{"formula": "amorphous Sn60Ge40 oxide", "xc": "ML-r2SCAN+rVV10", "remark": "a learned potential made the glass", "Young's modulus [GPa]": 97}
{"formula": "a-Ge20Se50S22Ag8", "xc": "ML-r2SCAN+rVV10", "remark": "a learned potential made the glass", "Young's modulus [GPa]": 18.0}
{"formula": "amorphous 50Nb2O5-31.8P2O5-18.2GeO2 (mol%)", "xc": "ML-r2SCAN+rVV10", "remark": "a learned potential made the glass", "Young's modulus [GPa]": 58}
{"formula": "a-Sb55As7Te38", "xc": "ML-r2SCAN+rVV10", "remark": "a learned potential made the glass", "Young's modulus [GPa]": 25.0}
{"formula": "a-Sb19Te64S17", "xc": "ML-r2SCAN+rVV10", "remark": "a learned potential made the glass", "Young's modulus [GPa]": 20.0}
{"formula": "amorphous 71.9SiO2-24MgO-4.2Sc2O3 (mol%)", "xc": "ML-r2SCAN+rVV10", "remark": "a learned potential made the glass", "Young's modulus [GPa]": 79}
{"formula": "a-Ge33Se52S15", "xc": "ML-r2SCAN+rVV10", "remark": "a learned potential made the glass", "Young's modulus [GPa]": 15.9}
{"formula": "Co84Ta13B3 amorphous alloy", "xc": "ML-r2SCAN meta-GGA", "remark": "a learned potential made the glass; the modulus is about 15% above a fully relaxed glass's", "Young's modulus [GPa]": 165}
{"formula": "amorphous Zr73B27", "xc": "ML-r2SCAN meta-GGA", "remark": "a learned potential made the glass; the modulus is about 15% above a fully relaxed glass's", "Young's modulus [GPa]": 99}
{"formula": "amorphous Mg65H35 at 2.209 g/cm³", "xc": "ML-r2SCAN+rVV10", "remark": "a learned potential made the glass", "Young's modulus [GPa]": 62}
{"formula": "Sb13Ge4Hf83 amorphous alloy", "xc": "ML-r2SCAN+rVV10", "remark": "a learned potential made the glass", "Young's modulus [GPa]": 102}
{"formula": "amorphous B70N21Si9 at 2.226 g/cm³", "xc": "ML-r2SCAN+rVV10", "remark": "a learned potential made the glass", "Young's modulus [GPa]": 218}
{"formula": "a-B78H22 (ρ = 2.207 g/cm³)", "xc": "ML-r2SCAN+rVV10", "remark": "a learned potential made the glass", "Young's modulus [GPa]": 298}
{"formula": "amorphous Al52Sc34K14 oxide", "xc": "ML-r2SCAN+rVV10", "remark": "a learned potential made the glass", "Young's modulus [GPa]": 104}
{"formula": "amorphous Sn90Zr10 oxide", "xc": "ML-r2SCAN+rVV10", "remark": "a learned potential made the glass", "Young's modulus [GPa]": 129}
{"formula": "amorphous 45.9SiO2-17.2Ta2O5-26.8ZrO2-10.2B2O3 (mol%)", "xc": "ML-r2SCAN+rVV10", "remark": "a learned potential made the glass", "Young's modulus [GPa]": 71}